Machine-learning estimates for materials that may not exist.

WO$_{3}$(001) with a Ga(010) overlayer by ML-r2SCAN+rVV10 (remark: this method failed a lab check) → Young's contact angle 108 degrees